These calculated values have been blurred a little, so none is exact.

The value we adopt for the approximate r2SCAN+rVV10 with HSE06 band edges conduction offset (film less substrate) of CaSb<sub>2</sub>O<sub>6</sub>(10-11) grown on TlI(010) is -0.40 eV.
Modelling the Hg<sub>0.6875</sub>Cd<sub>0.3125</sub>S<sub>0.8125</sub>Se<sub>0.1875</sub>/ZnS<sub>1−x</sub>Te<sub>x</sub> (x = 0.625) heterojunction on a (001) CdS substrate with approximate HSE06 with spin–orbit coupling, one finds that the hole barrier from the first layer into the second is -0.60 eV.
[approximate r2SCAN (Ansatz, on a learned potential's structure, grain ang: 14, mesh ang: 45, relaxed ang: 10)] The segregation energy per defect for the Cu Σ17(410) GB with O substituted for Cu at the loose site is -1.00 eV.
The table lists the approximate HSE06 with spin–orbit coupling electron barrier from the first layer into the second for In0.75Ga0.25As0.8125P0.1875/InP on InP(001) as 0.45 eV.
In the approximate r²SCAN description of the Si<sub>0.75</sub>Ge<sub>0.25</sub>/Si(001) heterojunction with Ga on an interfacial Ge or Si site (0.84×10¹⁴ atoms/cm²) (remark: the alloy is an ordered stand-in), the segregation energy (from the interior of Si) is -0.2 eV.
At the approximate r²SCAN level, the metastable transition level above valence band (+2/+1) for an O–Ge defect pair (ON–GeAl) in AlN is 2.50 eV.
Within the approximate r²SCAN approximation, the top of the highest hop in which the guest moves for migration of the Ti<sub>Ga</sub>–V<sub>Ga</sub> pair in GaN (doubly negative) takes the value about 0.61 eV.
Entry for Sn for Si in plane 1 (site 1, with 1 Ti, 2 Ge and 2 Si as neighbours) at a contact of amorphous Ti0.50(Si,Ge)0.50 on Si0.5Ge0.5, sample 9: approximate r2SCAN (Ansatz, on VASP's structure, spin orbit: False) segregation energy from the bulk = about 0.0 eV.
With the approximate r²SCAN functional, the transition level above valence band (+1/0) for a vacancy–F defect pair (VSi–FC) in 4H-SiC works out to about 1.68 eV.
